Surrogate-model predictions

compound & system & method & pair binding energy (E$_{F}$ at the VBM, energy cost of separating the pair) [eV] \\
\hline
cubic GaAs & rhenium–potassium complex (Re$_\text{Ga}$–K$_\text{Ga}$) & estimated DFT-HSE06 & 0.39 \\